crystal, method, grain-boundary segregation free energy ΔG_seg [eV]
Pb in Pd at 750 K, ML-r2SCAN, -0.32
W in the Al matrix (T = 750 K), ML-r2SCAN, -0.35